Surrogate-model predictions

[ML-predicted HSE06] α-Al2O3, Be_Al substitution next to Zn replacing an Al atom (remark: shallow levels aren't counted): ε(-1/-2) − E_V = 1.85 eV
[ML-HSE06] monoclinic Ga2O3, 1NN complex of S occupying one O site with Mo at a site normally held by Ga (remark: shallow levels aren't counted): ε(+3/+2) − E_V = 1.38 eV
[surrogate HSE06] 3C-SiC, As_Si-Mg_C pair (remark: shallow levels aren't counted): location of ε(0/-1) above the valence band edge = 1.29 eV
[ML-estimated HSE06] wurtzite GaN (P63mc), single Nb atom replacing Ga as a nearest neighbour of C on the N sublattice (remark: shallow levels aren't counted): transition level above valence band (+1/0) = 2.8 eV
[ML-HSE06] monoclinic ZrO2 (P21/c), N interstitial beside a H atom at an interstitial site (remark: shallow levels aren't counted): transition level above valence band (+2/0) = 2.13 eV
[estimated HSE06] Hf0.5Zr0.5O2 in hafnia's polar orthorhombic form, with Hf and Zr in alternate (001) planes, complex of an As_Zr substitution and a Fe interstitial (remark: shallow levels aren't counted): thermodynamic -3/-4 level above the valence band = 5.42 eV
[ML-HSE06] ferroelectric orthorhombic hafnium oxide, Ti-on-Hf substitution paired with an interstitial vanadium atom (remark: shallow levels aren't counted): transition level above valence band (+1/0) = 3.6 eV
[ML-predicted HSE06] B4 ZnO, C at an O site next to N in place of one O atom (remark: shallow levels aren't counted): +1/-1 level relative to the VBM = 1.96 eV
[ML-estimated HSE06] wurtzite AlN, B_Al-W_Al pair (remark: shallow levels aren't counted): +2/+1 level, VBM-referenced = 2.53 eV
[ML-HSE06] bixbyite In2O3 (Ia-3), one Na atom in place of a host In atom immediately neighbouring the Ca-on-In substitution (remark: shallow levels aren't counted): position of the -2/-3 level above the VBM = 1.89 eV
[surrogate HSE06] bulk 2H-WS2, complex of Mg at a W site and an extra, interstitial F atom (remark: shallow levels aren't counted): ε(-1/-2) referenced to the valence band edge = 0.93 eV
[ML-predicted HSE06] silicon, Fe at an interstitial site and one Mn atom in an interstitial position side by side (remark: shallow levels aren't counted): +2/+1 thermodynamic level (from VBM) = 0.34 eV
[estimated HSE06] crystalline InGaZnO4, with Ga and Zn ordered in rows, complex of silicon in place of one indium atom and a missing zinc atom (remark: shallow levels aren't counted): (+2/-1) level measured from the valence band maximum = 0.96 eV
[surrogate HSE06] beta-Si3N4, C on Si's site next to Mg on Si's site (remark: shallow levels aren't counted): thermodynamic 0/-1 level above the valence band = 0.94 eV
[ML-HSE06] zinc-blende CdTe (F-43m), Br_Te-Si_Cd pair (remark: shallow levels aren't counted): transition level above valence band (+3/+1) = 0.71 eV
[surrogate HSE06] cubic BN, interstitial F beside an Al_B substitution (remark: shallow levels aren't counted): transition level above valence band (+1/0) = 1.12 eV